# Output of a DFT surrogate (not calculations)

Calculations on SrIn2Sb2PdPt (P1) with ML-r²SCAN+rVV10 yield a plasma energy ħω_p of 3.45 eV.